Surrogate-model predictions

The La_Hf-Na_i pair in monoclinic HfO2 was studied in ML-estimated HSE06, where its stabilization energy of the pair in La_Hf(+1) + Na_i(+1) → La_Hf–Na_i(+2) equals 0.07 eV.